Machine-learning estimates, not calculations

[ML-estimated r2SCAN+rVV10] Cmcm BaPdS2(110) with a P63/mmc Cd(0001) overlayer (remark: this method failed a lab check: work of separation): ideal work of separation = 0.58 J/m2